ML-r²SCAN with HSE06 band edges predicts that CdZnTe2(001) covered by VGe2 (remark: this method failed a lab check) has a Schottky barrier Φ_p of 0.73 eV.